Estimates for ideal, clean interfaces

We ran ML-r2SCAN+rVV10 on MgAl2Se4(0001) [R-3m] on a MgTe(10-10) [P6_3mc] substrate and found that its work of separation is 0.16 J/m².

When TiSi2(010) [Cmcm] on a ZnTe(110) [F-43m] substrate is calculated with ML-r2SCAN+rVV10 (remark: this method failed a lab check: work of separation), the work of separation is 1.24 J/m².

When Hf3AlN(021) [Cmcm] on a Ta4N5(001) [I4/m] substrate is calculated with ML-r2SCAN+rVV10, the work of separation is 3.32 J/m².

We ran ML-r2SCAN+rVV10 on Pbam Ca2SnO4(010) on R-3 CaPtF6(01-12) and found that its work of separation is 1.23 J/m².

We ran ML-r2SCAN+rVV10 on ZrSi(010) [Cmcm] on a Si(100) [Fd-3m] substrate (remark: this method failed a lab check: work of separation) and found that its work of separation is 3.32 J/m².

When Co2MnGa(100) [Fm-3m] on a SrS(100) [Fm-3m] substrate is calculated with ML-r2SCAN+rVV10 (remark: this method failed a lab check: work of separation), the work of separation is 1.11 J/m².

When Pm-3m Ba3SnO(110) on Cc Cu2GeSe3(010) is calculated with ML-r2SCAN+rVV10 (remark: this method failed a lab check: work of separation), the work of separation is 1.6 J/m².

We ran ML-r2SCAN+rVV10 on Ta(111) [Im-3m] on an AgAlSe2(110) [I-42d] substrate (remark: this method failed a lab check: work of separation) and found that its work of separation is 2.42 J/m².

When Ta3Al2C(110) [P4_132] on a Cs2TeCl6(110) [Fm-3m] substrate is calculated with ML-r2SCAN+rVV10 (remark: this method failed a lab check: work of separation), the work of separation is 1.66 J/m².

When the Mo-terminated Mo2B(001)/Ni(111) interface is calculated with ML-r2SCAN+rVV10 (remark: this method has passed no lab check, and failed one on pairs that react), the work of separation is 4.94 J/m².

We ran ML-r2SCAN+rVV10 on Sm(0001) [P6_3/mmc] on a Sb2Te(0001) [P-3m1] substrate and found that its work of separation is 1.86 J/m².

When Zr2Si(001) [I4/mcm] on a Hf(0001) [P6_3/mmc] substrate is calculated with ML-r2SCAN+rVV10, the work of separation is 3.63 J/m².

When Ag2SiS3(001) [P2_1/c] on a TeO2(101) [P4_12_12] substrate is calculated with ML-r2SCAN+rVV10, the work of separation is 0.45 J/m².

When Ta2B(001) [I4/mcm] on a Co(10-10) [P6_3/mmc] substrate is calculated with ML-r2SCAN+rVV10, the work of separation is 4.85 J/m².

We ran ML-r2SCAN+rVV10 on the TiB(101)/Ga(010) interface (remark: this method has passed no lab check, and failed one on pairs that react) and found that its work of separation is 2.93 J/m².

When R-3m PtCoO2(01-12) on Pmmn Cu3Sn(100) is calculated with ML-r2SCAN+rVV10, the work of separation is 1.88 J/m².